Estimated by a model fitted to DFT

Compound  Method  Remark  Result
film of Fm-3m Au(111) on Pm-3n Nb3Sn(110)  ML-r2SCAN+rVV10  -  ideal work of separation (W_sep) 4.1 J m-2
film of Cmcm KCuO2(010) on Fm-3m LiF(100)  ML-r2SCAN+rVV10  -  ideal work of separation (W_sep) 0.2 J m-2
film of P4/mbm Mo3B2(110) on P63/mmc MoS2(0001)  ML-r2SCAN+rVV10  this method failed a lab check: work of separation  ideal work of separation (W_sep) 1.67 J m-2
film of Cmcm ZrSi2(001) on Fm-3m SrO(100)  ML-r2SCAN+rVV10  this method failed a lab check: work of separation  ideal work of separation (W_sep) 1.23 J m-2
film of C2/m TaAs2(20-1) on P63/mmc Hf2S(10-12)  ML-r2SCAN+rVV10  -  ideal work of separation (W_sep) 3.66 J m-2
Pt3Sn(111) on Ti-ended Ti3SiC2(0001) (312 MAX structure)  ML-r2SCAN+rVV10  this method has passed no lab check, and failed one on pairs that react  separation work 5.01 J m-2
I-4 Ni3P(110) on P-3m1 CaZn2As2(0001)  ML-r2SCAN+rVV10  this method failed a lab check: work of separation  ideal work of separation (W_sep) 1.47 J m-2
film of F-43m TmNiSb(110) on F-43m YNiSb(100)  ML-r2SCAN+rVV10  -  ideal work of separation (W_sep) 2.13 J m-2
film of R-3m NaHF2(01-12) on P3221 SiO2(10-11)  ML-r2SCAN+rVV10  -  ideal work of separation (W_sep) 1.51 J m-2
Bi(0001) coating on Al-ended Ti2AlC(0001)  ML-r2SCAN+rVV10  this method has passed no lab check, and failed one on pairs that react  separation work 0.75 J m-2
Fm-3m Ir(100) on P-3m1 Ta2C(0001)  ML-r2SCAN+rVV10  -  ideal work of separation (W_sep) 7.46 J m-2
Bi(0001) on WSi2(001) (molybdenum disilicide structure)  ML-r2SCAN+rVV10  this method has passed no lab check, and failed one on pairs that react  separation work 1.03 J m-2
film of Fd-3m YNi2(111) on P-3m1 Sb2Te(0001)  ML-r2SCAN+rVV10  -  ideal work of separation (W_sep) 1.97 J m-2
Fm-3m RbF(100) on P-3m1 Nd2O3(0001)  ML-r2SCAN+rVV10  -  ideal work of separation (W_sep) 0.36 J m-2
film of P42/mnm Bi2MgO6(110) on F-43m AgI(100)  ML-r2SCAN+rVV10  -  ideal work of separation (W_sep) 0.68 J m-2
film of Cmc21 MoP2(010) on R-3 CaMgC2O6(10-14)  ML-r2SCAN+rVV10  this method failed a lab check: work of separation  ideal work of separation (W_sep) 0.32 J m-2